Estimated by a model fitted to DFT

1. MgBe2N2(10-11) (P-3m1) on top of neodymium oxybromide (001) (P4/nmm): estimated r2SCAN+rVV10 work of separation 0.32 J/m²
2. titanium monoxide (001) (C2/m) on top of zirconium monotelluride (11-20) (P-6m2): estimated r2SCAN+rVV10 work of separation 1.83 J/m²
3. antimony(0001) (R-3m) on top of platinum monogermanide (001) (Pnma): estimated r2SCAN+rVV10 work of separation 0.77 J/m²
4. CuZn(110)–lithium carbonate (001) (zabuyelite structure) interface: estimated r2SCAN+rVV10 (remark: this method failed a lab check: a work of adhesion's change between two substrates) work of separation 0.39 J/m²